Estimates from a network trained on simulations for possibly hypothetical materials (not calculations).

[ML-DD-RSH-CAM] Mg2Ge2As3P in C2, P vacancy (remark: further charges may be stable): E(+/0) - E_VBM = 0.62 eV
[ML-r2SCAN meta-GGA] Ag1 In1 O11 S2 Te1 in C2/m (remark: without LO-TO splitting): top zone-centre optical mode = 1200 cm-1
[ML-HSE06 + SOC] MgZnO (Mg content 18.75%)/In0.0625Al0.1875Ga0.75N heterostructure, (0001) orientation, at the in-plane lattice constant of GaN (remark: this method failed a lab check): conduction band offset of In0.0625Al0.1875Ga0.75N with respect to Mg0.1875Zn0.8125O = 0.13 eV
[ML-HSE06 + SOC] CdSTe (Te content 6.25%)/GaAs heterostructure, (110) orientation, at the in-plane lattice constant of InAs (remark: this method failed a lab check): conduction band offset of GaAs with respect to CdS0.9375Te0.0625 = -0.25 eV
[an ML model of a learned potential] amorphous Ge6Si6Se68S20: dens. = 3.45 g/cc
[ML-r2SCAN+U] V7B13 in P1: modulus of elasticity in shear = 237 GPa
[ML-r2SCAN+rVV10 with HSE06 band edges] monolayer α-In2Se3 (octahedral In down) on TiN(100) (remark: this method failed a lab check): n-type Schottky barrier = -0.55 eV
[ML-r2SCAN and r2SCAN+rVV10] YAsCu2S2 in P-1: electronic dielectric constant = 11.4
[ML-r2SCAN with HSE06 band edges] β-Ga2O3 (100) covered by Fe (remark: this method failed a lab check): n-type Schottky barrier = 0.34 eV
[ML-r2SCAN with hybrid band edges] Si covered by Sc2Zr2O7 (remark: a learned potential made the glass; this method failed a lab check): conduction-band offset ΔEc (Sc2Zr2O7 minus Si) = 1.30 eV
[ML-r2SCAN meta-GGA] Au1 Ga2 In2 Pt1 in Fm-3m, Pt_Ga + Ga_Pt antisite pair, charge: 0: formation energy of a close antisite pair = 1.35 eV
[an ML model of a dielectric-dependent hybrid + SOC] Ba0.5Sr0.5TiO3/LaGa0.5In0.5O3 heterostructure, (001) orientation, at the in-plane lattice constant of SrTiO3 (remark: this method failed a lab check): valence band offset of Ba0.5Sr0.5TiO3 with respect to LaGa0.5In0.5O3 = 0.38 eV
[ML-r2SCAN meta-GGA] SiO2/HfO2 (amorphous, oxide dipole layer with Ac/V = 50/50) (remark: a learned potential made the glass; this method failed a lab check; the HfO2 is largely crystalline): threshold voltage shift ΔVth = -0.407 V
[ML-HSE06 hybrid DFT] lanthanum copper oxysulfide (102) surface in P4/nmm, from the bulk band edges: IP = 4.48 eV
[ML-r2SCAN+rVV10 with HSE06 band edges] LiGaO2 (010)/Al (001) interface: n-type Schottky barrier = 0.73 eV
[ML-r2SCAN meta-GGA] Ca1 H2 Se1 (11-21) surface in P3m1: surface energy = 0.39 J/m²